Within ML-r2SCAN, La6AgGa [I4/mmm, tetragonal] is found to have a universal elastic anisotropy index of 0.69.
Within ML-r2SCAN+rVV10, Sr3TeSe2 [P-3m1, trigonal] is found to have a universal elastic anisotropy index of 0.82.
Within ML-r2SCAN+U, V5O4(CuO3)2 [P2_12_12, orthorhombic] is found to have a universal elastic anisotropy index of 0.38.
Sr2Er3Cd6Si9 [C2/m] was studied in ML-r2SCAN, where its universal elastic anisotropy index equals 0.252.
Within ML-r2SCAN+rVV10, C8H9ClO2 [Cmc2_1, orthorhombic] is found to have a universal elastic anisotropy index of 2.40.
Within ML-r2SCAN, NiPd5As [P4/mmm, tetragonal] is found to have a universal elastic anisotropy index of 0.46.
Within ML-r2SCAN, BaSeGa2Si [Imm2] is found to have a universal elastic anisotropy index of 0.42.
Sc2Ag [P4/mmm, tetragonal] was studied in ML-r2SCAN, where its universal elastic anisotropy index equals 0.71.
Within ML-r2SCAN, Ba3Ac4O9 [R3, rhombohedral] is found to have a universal elastic anisotropy index of 0.61.
Within ML-r2SCAN, B4InGaC2 [P-6m2] is found to have a universal elastic anisotropy index of 4.8.
C3H4KN9O3 [P-1, triclinic] was studied in ML-r2SCAN+rVV10, where its universal elastic anisotropy index equals 3.9.
Within ML-r2SCAN, Cu4BeP2 [Ibam] is found to have a universal elastic anisotropy index of 1.53.
Nd6PtTe5 [C2/m] was studied in ML-r2SCAN+rVV10, where its universal elastic anisotropy index equals 1.09.
Mn2RhPt9 [P4/mmm, tetragonal] was studied in ML-r2SCAN, where its universal elastic anisotropy index equals 0.31.
SrLa3Zn3Pt2 [R3, rhombohedral] was studied in ML-r2SCAN, where its universal elastic anisotropy index equals 0.39.
BaPd2BiS4 [I222] was studied in ML-r2SCAN+rVV10, where its universal elastic anisotropy index equals 0.98.
C4H6O7Lu [P2_1, monoclinic] was studied in ML-r2SCAN+rVV10, where its universal elastic anisotropy index equals 1.08.
Within ML-r2SCAN, Mg3CdCu6Ge2 [P1, triclinic] is found to have a universal elastic anisotropy index of 1.01.
Ba2PtSb2 [C2/m] was studied in ML-r2SCAN, where its universal elastic anisotropy index equals 0.30.
La2Cu2O5 [P-3m1] was studied in ML-r2SCAN, where its universal elastic anisotropy index equals 1.31.
MgBi2O4 [Fd-3m, cubic] was studied in ML-r2SCAN+U, where its universal elastic anisotropy index equals 0.34.
Co5SiGePbN [Pm-3m, cubic] was studied in ML-r2SCAN, where its universal elastic anisotropy index equals 0.214.
Hf2Pt3AuAl2 [P3m1, trigonal] was studied in ML-r2SCAN, where its universal elastic anisotropy index equals 0.090.
Within ML-r2SCAN, Ag4Au4Ga [I4/mmm] is found to have a universal elastic anisotropy index of 1.87.
Within ML-r2SCAN, La2YO [I4/mmm] is found to have a universal elastic anisotropy index of 0.56.
Dy2ZnGe2 [P4/mbm] was studied in ML-r2SCAN, where its universal elastic anisotropy index equals 0.76.
Ba3PtIn3Fe2 [P-62m, hexagonal] was studied in ML-r2SCAN, where its universal elastic anisotropy index equals 0.81.
Within ML-r2SCAN, Ta12Fe3MoW4 [C2/m, monoclinic] is found to have a universal elastic anisotropy index of 0.106.
Within ML-r2SCAN+U, CaH2P2O7 [C2/c] is found to have a universal elastic anisotropy index of 1.21.
Sr5AuPt4 [P4/mmm, tetragonal] was studied in ML-r2SCAN, where its universal elastic anisotropy index equals 0.078.
Pd7Al [Fm-3m, cubic] was studied in ML-r2SCAN, where its universal elastic anisotropy index equals 1.72.
Within ML-r2SCAN, LaNb12 [C2/m, monoclinic] is found to have a universal elastic anisotropy index of 1.54.